Estimated by a model fitted to DFT

Compound	Theory	Remark	Work of separation [J/m^2]
I4/mmm Ba2ZnN2(101) on P42/mmc PtS(100)	surrogate r2SCAN+rVV10	-	1.78
V3Si(110)/RbAu(110)	surrogate r2SCAN+rVV10	this method failed a lab check: work of separation	1.64
NiB(010)/BaAg5(10-10)	surrogate r2SCAN+rVV10	-	1.87
Pb(110)/CaNb2O4(010)	surrogate r2SCAN+rVV10	this method failed a lab check: work of separation	1.01
Sc2C(0001)/V2AlC(10-10)	surrogate r2SCAN+rVV10	-	2.22
YOF(01-12)/GeSe(100)	surrogate r2SCAN+rVV10	-	0.51
ZrSi(010)/CaZn2As2(0001)	surrogate r2SCAN+rVV10	this method failed a lab check: work of separation	1.14
Pm-3m CoGa(110) on Fm-3m Rb2SnCl6(110)	surrogate r2SCAN+rVV10	this method failed a lab check: work of separation	0.42
SrPd2(111)/LaRu2(111)	surrogate r2SCAN+rVV10	-	2.65
TaO2(100)/Rh2P(110)	surrogate r2SCAN+rVV10	-	0.99
P-62m Yb3Si5(10-11) on P63/mmc Ta3AlC2(0001)	surrogate r2SCAN+rVV10	-	3.54
Nb3S4(10-10)/Ca(111)	surrogate r2SCAN+rVV10	-	1.9
Ir(111)/NbRh3(111)	surrogate r2SCAN+rVV10	-	5.82
Fe(110)/K2PdCl4(111)	surrogate r2SCAN+rVV10	this method failed a lab check: work of separation	1.18
HfN(100)/V3Si(100)	surrogate r2SCAN+rVV10	-	3.67
Cs(110)/HfTe2(0001)	surrogate r2SCAN+rVV10	-	0.76